Estimated by a model fitted to DFT

ML-estimated r2SCAN run on GaSb, Pd_int^+2, zinc-blende finished: migration barrier = 0.48 eV